Surrogate-model predictions

Si-I, nearest-neighbour configuration of P occupying one Si site and Mg at a site normally held by Si; estimated HSE06; neutral-state association energy 1.97 eV
monoclinic HfO2, Lu_Hf-Mg_Hf complex; ML-estimated HSE06; fixed-charge binding energy (q = -3) -0.33 eV
bixbyite In2O3 (Ia-3), V_In-Cr_i pair; ML-predicted HSE06; binding energy (positive if they attract) (between neutral defects) 5.09 eV
4H-SiC, B_C-F_i pair; ML-predicted HSE06; binding energy (positive if they attract) (between neutral defects) 3.18 eV
zincite (ZnO), nearest-neighbour configuration of the Li_i defect and substitutional Te on the O site; surrogate HSE06; neutral binding energy 0.27 eV
beta-Ga2O3 (C2/m), Mo on the Ga sublattice next to H at an interstitial site; ML-predicted HSE06; binding energy at E_F = the host's own trapped hole's level -0.99 eV
rock-salt MgO, Sb on Mg's site next to Sc on Mg's site; ML-HSE06; fixed-charge binding energy for Sb_Mg(-1) + Sc_Mg(+1) → Sb_Mg–Sc_Mg(0) 0.76 eV
Ga1 N1, interstitial vanadium atom neighboring a missing nitrogen atom; surrogate HSE; binding energy Eb ((v_N-vanadium_i) (q = +2) from v_N (q = +1) + vanadium_i (q = +1), energy released on pairing) 1.19 eV
hexagonal La2O3 (P-3m1), Cl-on-O substitution as a nearest neighbour of an interstitial H atom; ML-HSE06; complex binding energy with E_F at mid-gap 0.15 eV
α-Al2O3 (R-3c), complex of C occupying one O site and Cd at a site normally held by Al at nearest-neighbour separation; surrogate HSE06; binding energy of the neutral pair 2.81 eV
bixbyite Sc2O3, Na at an interstitial site directly beside a single Li interstitial; estimated HSE06; binding energy of the pair in charge state 0 0.73 eV
α-quartz SiO2 (P3221), Sn-on-Si substitution immediately neighbouring a single Si vacancy; ML-HSE06; charge-conserving binding energy for Sn_Si(0) + v_Si(-4) → Sn_Si–v_Si(-4) 1.31 eV